Machine-learning estimates for possibly hypothetical materials.

Compound; Space group; Theory; Mean electron effective mass [m_e]
LaAg3Sb2S8; C2/c; ML-DFT (r2SCAN); 0.57
KBeTlBr2Cl2; C2/c; ML-r²SCAN+rVV10; 1.02
C20H20Br4I2N4; P-1; ML-r²SCAN+rVV10; 5.3
MnIn(PO4)2; P-1; ML-r²SCAN+U; 8.9